# Machine-learning estimates for real and hypothetical materials

Calculations on the (010) surface of CrV(PO4)2 in P1 with ML-r2SCAN meta-GGA yield an ionization potential (IP) of 5.8 eV.
With ML-r2SCAN meta-GGA, we obtain for Ba2ZrTi3PbO11 (210) in I-4, #82 an ionization potential (IP) of 5.7 eV.
With ML-r2SCAN+rVV10, we obtain for Lu2S2Te (01-11) in P-3m1, #164 an ionization potential (IP) of 5.3 eV.
Calculations on NaAsS2 (010) in C2/c, #15 with ML-r2SCAN meta-GGA yield an ionization potential (IP) of 5.2 eV.
Calculations on MgGaSbTe (010) in Pca21, #29 with ML-r2SCAN+rVV10 yield an ionization potential (IP) of 5.0 eV.
Calculations on Ge13S3 (001) in Pmma, #51 with ML-r2SCAN meta-GGA yield an ionization potential (IP) of 4.8 eV.
With ML-r2SCAN meta-GGA, we obtain for the (011) facet of titanium ruthenium oxide TiRu2O7 in C2221, #20 an ionization potential (IP) of 6.7 eV.
With ML-r2SCAN+rVV10, we obtain for the (10-1) facet of copper hafnium selenide Cu2HfSe3 in P21/m, #11 an ionization potential (IP) of 5.1 eV.